Rough figures, taken from calculations and perturbed at random

We ran approximate HSE06 on an Al monovacancy paired with Al-site Y (V_Al–Y_Al) in alpha-alumina (R-3c, No. 167) (remark: Y_Al–v_Al can rearrange into a lower defect; v_Al can rearrange into a lower defect) and found that its binding energy (positive if they attract) (Y_Al(0) + v_Al(-1) → Y_Al–v_Al(-1)) is 1.08 eV.

When substitutional Te paired with substitutional N (Te_Si–N_Si) in silicon is calculated with approximate HSE06, the binding energy (positive if they attract) (N_Si(0) + Te_Si(+1) → N_Si–Te_Si(+1)) is 2.66 eV.

We ran approximate HSE06 on Re on W's site next to a vacancy of W in 2H-WS2 (P63/mmc) (remark: the donor level of Re_W is probably too deep) and found that its binding energy (positive if they attract) (Re_W(+1) + v_W(-2) → Re_W–v_W(-1)) is 1.35 eV.

When an O interstitial defect paired with an O interstitial defect (O_i–O_i) in beta-silicon nitride is calculated with approximate HSE06 (remark: O_i–O_i can rearrange into a lower defect), the binding energy (positive if they attract) (O_i(-1) + O_i(0) → O_i–O_i(-1)) is 1.84 eV.